Approximate values from a learned model for possibly hypothetical materials (not simulated directly):

- amorphous SiO2/HfO2 interface modified by an oxide layer of 75 at.% Ge and 25 at.% Ce on a cation basis: ML-r²SCAN (remark: a learned potential made the glass; this method failed a lab check; the HfO2 is largely crystalline) threshold voltage shift ΔVth -0.296 V
- Ge [Fm-3m, #225], single hafnium impurity atom: ML-r²SCAN enthalpy of solution from the pure element 0.58 eV
- Sb6As6Se5S13 [P21/c]: ML-r2SCAN+rVV10 G-modulus 11.5 GPa
- AgCuOTe [P4/nmm, #129]: ML-r²SCAN formation energy per atom -0.30 eV atom⁻¹
- Zn4O(PO4)2 [P21/c, #14], interstitial hydrogen atom, in the growth that favours it most: ML-r2SCAN with HSE06 band edges (remark: further charges may be stable) formation energy with the Fermi level at midgap 0.44 eV
- melt-quenched amorphous germanium-silicon-tellurium (13 at.% Ge, 22 at.% Si and 65 at.% Te): ML-r2SCAN+D3 (remark: a learned potential made the glass) form. energy 0.04 eV atom⁻¹
- Ag2InSi4O10(OH) [P21/m, #11]: ML-r²SCAN effective mass of electrons 0.55 m_e
- single-layer WS2/amorphous Nb0.9Al0.1O1.45N0.36 interface: ML-r2SCAN with hybrid band edges (remark: a learned potential made the glass; this method failed a lab check) conduction band discontinuity (barrier for electrons) -0.17 eV
- Ba2IrY [I-4m2, #119]: ML-r²SCAN formation energy per atom -0.29 eV atom⁻¹
- ScFeCoP2 [Pma2], (010) surface: ML-r²SCAN work function φ 3.94 eV
- Sb2TeI2 [R-3m, #166]: ML-rev-vdW-DF2 formation energy per atom -0.17 eV atom⁻¹
- GeSnS3 [P21/c, #14], nitrogen-for-sulfur substitution: ML-HSE (remark: further charges may be stable) transition level ε(0/-1) measured from the VBM 0.24 eV
- ErSi3 (211) surface [Pm-3m, #221]: ML-r²SCAN work function φ 3.91 eV
- melt-quenched amorphous Ta-doped SiO2 (21 cation % Ta): ML-HSE (remark: a learned potential made the glass) estimated bandgap with tail states 5.49 eV
- Fr2ZnTe2 (010) surface [Ibam, #72]: an ML model of the study of adsorption in HSE06 (starting from r2SCAN+rVV10's structures) CO adsorption energy (HSE06) -0.11 eV
- Fddd TiGe2 (010)/P42/mnm SnO2 (100) interface, lattice match 2: ML-r2SCAN+rVV10 (remark: this method failed a lab check) work of separation 1.84 J m⁻²
- P-4m2 CdZnTe2 (100) [zincblende (110)]/P41212 TeO2 (101) interface: ML-r2SCAN+rVV10 (remark: this method failed a lab check) work of separation 0.34 J m⁻²
- Ba8CuNi7F32 [P2/c, #13]: ML-r2SCAN+U bulk modulus 71 GPa
- B-terminated Mo2B (001) (CuAl2 type)–Rh (111) interface: ML-r2SCAN+rVV10 (remark: this method failed a lab check) work of separation 5.03 J m⁻²
- I4/mcm KN3 (100)/R-3 Y6WO12 (10-11) heterostructure, lattice match 3: ML-r2SCAN+rVV10 with HSE06 band edges valence band lineup (film measured from the substrate) 0.60 eV
- BaxPb1−xZrO3 (x = 0.5)/SrxPb1−xTiO3 (x = 0.5) interface, strained to PrScO3 (001): an ML model of a dielectric-dependent hybrid+SOC (remark: this method failed a lab check) valence band lineup (first layer measured from the second layer) -0.28 eV
- Y3FeO6 [C2, #5]: ML-r2SCAN0 ε(0) 13.4
- P2O5 [Pnma], C on O's site: ML-DD-RSH-CAM (remark: further charges may be stable) transition level ε(0/-1) measured from the VBM 6.36 eV
- melt-quenched amorphous Hf-La-Ba-O (cation ratio Hf:La:Ba = 73:21:6): ML-r2SCAN+rVV10 (remark: a learned potential made the glass) E 116 GPa